Rough figures, taken from calculations and perturbed at random

approximate DFT-HSE06 gives the Si_Hf–Sc_Hf complex in m-HfO2 (remark: the host may rearrange around Sc_Hf–Si_Hf(+1)) an E(+/2+) - E_VBM of -0.4 eV.
approximate DFT-HSE06 gives the Zn_Al–Ge_Al complex in corundum (Al2O3) an E(0/+) - E_VBM of 0.43 eV.
approximate DFT-HSE06 predicts that the Vac_Si–Sc_Si complex in 4H-SiC (No. 186) (remark: Sc_Si–v_Si(-2) can rearrange into a lower defect; Sc_Si–v_Si(-3) can rearrange into a lower defect; Sc_Si–v_Si can rearrange into a lower defect) has an E_CBM - E(3-/2-) of 0.68 eV.